Within ML-r2SCAN, crystalline Cu3HfC4 in contact with a-HfO2 (remark: a learned potential made the glass; this method failed a lab check) is found to have a Φm,eff of 4.06 eV. Within ML-HSE06 + SOC, In0.25Al0.625Ga0.125As0.0625Sb0.9375/In0.0625Al0.6875Ga0.25Sb on GaSb(001) (remark: this method failed a lab check) is found to have a conduction band offset of the second layer with respect to the first layer of 0.01 eV. Within ML-r²SCAN+rVV10 with HSE06 band edges, O on F's site in CH10FeFN2O6P2 (Cmcm) (remark: further charges may be stable) is found to have an acceptor ionization energy (0/-1) of 2.05 eV. Within ML-r²SCAN with HSE06 band edges, NbSn2 on GaAs(001) (remark: this method failed a lab check) is found to have an electron Schottky barrier of 0.75 eV. Within ML-r2SCAN, Zr4AlC2Bi (P-6m2) is found to have a bulk modulus B0 of 129 GPa. Within ML-r²SCAN+rVV10, bilayer As2S3 (remark: this method failed a lab check) is found to have a work of adhesion (Wad) of 0.261 J/m^2. V3WRu2 (Cmmm) was studied in ML-r2SCAN, where its Drude plasma frequency equals 4.33 eV. Within ML-r2SCAN, the (0001) face of WIr6 (P63/m) is found to have a specific surface energy of 2.66 J/m^2. Within ML-r²SCAN+rVV10, Co2ScInO6 (P31m) is found to have a bulk modulus B0 of 206 GPa. Within ML-r²SCAN+rVV10, Ir2BiTe2 (2L) (remark: this method failed a lab check) is found to have a work of adhesion (Wad) of 0.607 J/m^2. Within ML-HSE06, Li2TlSn2Cl7 (C2/c) is found to have an estimated band-gap energy of 3.93 eV. Within ML-r2SCAN, the (110) face of CaRu2Zn20 (Fd-3m) is found to have a specific surface energy of 1.25 J/m^2. The (001) face of chalcopyrite MgGeSb2 (from the bulk band edges) was studied in ML-HSE06, where its VBM depth below vacuum equals 4.95 eV. Within ML-r2SCAN, Ba4Pt3PdAlSi3 (R3) is found to have a bulk modulus B0 of 68 GPa. BeAu on Si(001) was studied in ML-r²SCAN with HSE06 band edges (remark: this method failed a lab check), where its electron Schottky barrier equals 0.63 eV. P3221 SiO2(10-11) with a R-3m RbHoO2(0001) overlayer, fit 2 was studied in ML-r²SCAN+rVV10 (remark: this method failed a lab check), where its ideal work of separation (W_sep) equals 0.52 J/m^2. Within ML-r²SCAN+rVV10, C5H13KN2O9P2 (P-1) is found to have a hole effective mass of 19.2 m_e. Within ML-HSE06 + SOC, the junction between In0.25Al0.4375Ga0.3125N and In0.25Al0.3125Ga0.4375N (substrate: GaN(10−10)) (remark: this method failed a lab check) is found to have a valence band offset of the first layer with respect to the second layer of -0.07 eV. amorphous Sb65Al25Y10 oxide was studied in ML-r2SCAN (remark: a learned potential made the glass), where its estimated Eg (with band tails) equals 2.77 eV. Within ML-r²SCAN with HSE06 band edges, a film of ScNi on GaN(10-10) (remark: this method failed a lab check) is found to have an electron Schottky barrier of 0.68 eV. Within ML-G0W0 with spin-orbit coupling, MnFeO2(OH)2 (Pm) is found to have an estimated band-gap energy of 2.36 eV. Within ML-r2SCAN, a-Ni77Ge23 (remark: a learned potential made the glass; the modulus is about 15% above a fully relaxed glass's) is found to have an elastic modulus of 109 GPa. Pr2SiO5 (C2/c) was studied in ML-r2SCAN, where its average linear thermal expansivity at T = 300 K equals 6.5 ×10⁻⁶ K⁻¹. Within ML-r²SCAN+rVV10 with HSE06 band edges, the P-4m2 InGaP2(100) [zincblende (110)]/F-43m ZnSe(100) heterojunction is found to have a valence band offset of the film with respect to the substrate of 0.49 eV. Within ML-r2SCAN, the (100) face of Tl3GeF7 (Cm) is found to have a VBM depth below vacuum of 6.40 eV. Within ML-r²SCAN+rVV10, P63/mmc Na3Sb(0001) with a P-4m2 AlInAs2(001) [zincblende (100)] overlayer (remark: this method failed a lab check) is found to have an ideal work of separation (W_sep) of 0.82 J/m^2. In(SO3)P (Fdd2) (T = 300 K) was studied in ML-r2SCAN, where its lattice thermal conductivity without isotope scattering equals 1.37 W m-1 K-1. VCoRuAl (F-43m) was studied in ML-r2SCAN (remark: without LO-TO splitting), where its maximum zone-center phonon frequency (no LO-TO splitting) equals 337 cm^-1. Within ML-r2SCAN, Mg6Nb4Ga21Pt2Au3 (I4/mmm) is found to have an estimated band-gap energy of 0.00 eV. I41md NbAs(103) with an I4/mcm Mo5Ge3(101) overlayer was studied in ML-r²SCAN+rVV10 (remark: this method failed a lab check), where its ideal work of separation (W_sep) equals 2.88 J/m^2. Nb substituting for Si in MgSiAsP (Cc) was studied in ML-r²SCAN with HSE06 band edges (remark: further charges may be stable), where its (+1/0) donor level above the valence band equals 0.84 eV. Within ML-r2SCAN, the indium–ruthenium anti-site defect pair in BaRu2In2 (I4/mmm) (charge: 0) is found to have an energy cost of swapping two nearby atoms of 1.33 eV.